Rough figures, taken from calculations and perturbed at random

[approximate HSE06] beta-Ga2O3 [C2/m], 1NN complex of Be substituting for Ga with the Mg-on-Ga substitution (remark: the host may rearrange around Be_Ga–Mg_Ga(+1)): binding energy associated with Be_Ga(+1) + Mg_Ga(0) → Be_Ga–Mg_Ga(+1) = 0.69 eV
[approximate HSE06] wurtzite ZnO [P63mc], complex of a magnesium atom occupying a zinc site and sodium on the zinc site (remark: a level of Na_Zn may be missing): pair binding energy at total charge -1 = -0.06 eV
[approximate HSE06] silicon, S on Si's site next to S on Si's site: neutral binding energy = 2.35 eV
[approximate HSE06] zircon-type HfSiO4, first-neighbour pair formed by an interstitial H atom and an interstitial H atom: binding energy of the neutral pair = 4.86 eV
[approximate HSE06] zinc-blende GaAs, Cu on Ga's site next to Sn on Ga's site: fixed-charge binding energy for Cu_Ga(-1) + Sn_Ga(+1) → Cu_Ga–Sn_Ga(0) = 0.17 eV
[approximate HSE06] monoclinic HfO2 [P21/c], N_i-N_i complex (remark: N_i can rearrange into a lower defect): binding energy (positive if they attract) (N_i(0) + N_i(0) → N_i–N_i(0)) = 3.51 eV
[approximate HSE06] wurtzite GaN, B on Ga's site next to Zn on Ga's site: complex binding energy with E_F at the valence band's top = 0.2 eV
[approximate HSE06] α-Al2O3, C_O-C_O complex (remark: a level of C_O–C_O may be missing): neutral complex dissociation energy = 3.68 eV
[approximate HSE06] zinc-blende CdTe [F-43m], Cl substituting for Te and an empty Cd lattice site on neighbouring sites: binding energy (positive if they attract) (between neutral defects) = 1.66 eV
[approximate HSE06] 3C-GaP, Cd on Ga's site next to Cd on Ga's site: energy gain upon Cd_Ga(-1) + Cd_Ga(-1) → Cd_Ga–Cd_Ga(-2) = -0.54 eV
[approximate HSE06] HfZrO4 [Pc], single Y atom replacing Zr next to Ti occupying one Hf site, an ordered alloy: energy released by the reaction Ti_Hf(-2) + Y_Zr(-1) → Ti_Hf–Y_Zr(-3) = -0.31 eV
[approximate HSE06] 4H-SiC, C on the Si sublattice paired with a vacancy left by a missing Si atom at nearest-neighbour distance (remark: C_Si–v_Si can rearrange into a lower defect; v_Si can rearrange into a lower defect): binding energy of the -3 complex = 0.63 eV